amorphous cobalt-boron-tellurium (83 at.% Co, 14 at.% B and 3 at.% Te) by ML-DFT (r2SCAN) (remark: a learned potential made the glass) → mean coordination number 11.9
amorphous iron-strontium-aluminum alloy (74 at.% Fe, 19 at.% Sr and 7 at.% Al) by ML-DFT (r2SCAN) (remark: a learned potential made the glass) → mean coordination number 11.5
amorphous tungsten-arsenic-antimony-tellurium (15 at.% W, 9 at.% As, 19 at.% Sb and 57 at.% Te) by ML-r2SCAN+rVV10 (remark: a learned potential made the glass) → mean coordination number 3.5
amorphous Ta18Te65Se17 by ML-r2SCAN+rVV10 (remark: a learned potential made the glass) → mean coordination number 3.3